Machine-learning estimates, not calculations

With surrogate HSE06 hybrid DFT, we obtain for the complex formed by Cu in an interstitial position and Cu in an interstitial position (Cuᵢ–Cuᵢ) in baddeleyite-type hafnium oxide (remark: shallow levels aren't counted) a (0/2-) level's depth below the conduction band minimum of 0.56 eV.
With ML-estimated HSE06 hybrid DFT, we obtain for S on O's site next to interstitial Na in alpha-Al2O3 in R-3c a complex binding energy (positive means attraction) for S_O²⁺ + Naᵢ⁺ → (S_O–Naᵢ)³⁺ of -0.41 eV.
With ML-HSE06 hybrid DFT, we obtain for the complex formed by a Ge dopant on a C site and F in an interstitial position (Ge_C–Fᵢ) in zinc-blende silicon carbide (remark: shallow levels aren't counted) a (+/0) level relative to the valence band maximum of 0.82 eV.